{"formula": "glassy titanium-phosphorus (90 at.% Ti and 10 at.% P)", "xc": "ML-DFT (r2SCAN)", "remark": "a learned potential made the glass", "density [g/cm³]": 4.57}